These calculated values have been blurred a little, so none is exact

* monoclinic HfO2 (P21/c), Sc on Hf's site next to Y on Hf's site: approximate hybrid DFT (HSE06) (remark: the host may rearrange around Sc_Hf–Y_Hf(+2); the host may rearrange around Sc_Hf–Y_Hf(+1)) transition level above valence band (+2/+1) -0.27 eV
* rutile stannic oxide, Sb_Sn–Al_Sn center: approximate hybrid DFT (HSE06) transition level above valence band (+1/0) 0.73 eV
* hexagonal boron nitride, C_B–Al_B center: approximate hybrid DFT (HSE06) (remark: some electrons of Al_B–C_B(-2) may be the host's own; the host may rearrange around Al_B–C_B(-2)) transition level above valence band (-1/-2) 5.1 eV
* theta-aluminium oxide (C2/m, #12), N_O defect: approximate hybrid DFT (HSE06) transition level above valence band (0/-1) 2.45 eV
* wurtzite beryllia (P63mc, #186), v_Be–v_Be center: approximate hybrid DFT (HSE06) (remark: v_Be–v_Be(+2) can rearrange into a lower defect; v_Be–v_Be(+1) can rearrange into a lower defect; the host may rearrange around v_Be–v_Be(+1); v_Be–v_Be can rearrange into a lower defect) transition level above valence band (+2/+1) -0.13 eV
* cubic zinc telluride, H_i–v_Zn center: approximate hybrid DFT (HSE06) transition level above valence band (0/-1) -0.63 eV
* alpha-quartz SiO2 (P3221), P on Si's site next to a vacancy of O: approximate hybrid DFT (HSE06) (remark: P_Si–v_O(-3) is lower with its parts further apart; P_Si–v_O(-3) may not be converged; at or just beyond a band edge in HSE06) transition level above valence band (-1/-3) 8 eV
* wurtzite aluminium nitride (P63mc, #186), v_Al–Zr_Al center: approximate hybrid DFT (HSE06) transition level above valence band (0/-1) 2.12 eV
* zircon-type ZrSiO4, v_Zr–v_O center: approximate hybrid DFT (HSE06) (remark: the host may rearrange around v_O–v_Zr(+2); v_O–v_Zr(+2) may not be converged) transition level above valence band (+2/0) 1.6 eV
* wurtzite gallium(III) nitride, B_Ga–As_N center: approximate hybrid DFT (HSE06) (remark: As_N–B_Ga(+4) may not be converged) transition level above valence band (+4/+2) -0.03 eV
* 3C-carborundum (F-43m, #216), v_C–B_C center: approximate hybrid DFT (HSE06) transition level above valence band (+1/0) 1.2 eV
* bixbyite yttrium(III) oxide, Ge_Y–F_O center: approximate hybrid DFT (HSE06) transition level above valence band (0/-1) 5.29 eV